Q: What does ML-r²SCAN+U give for Na3BP2O8 (space group C2/c, no. 15) (300 K)?
A: The phonon thermal conductivity of the isotopically pure crystal is 1.48 W/(m·K).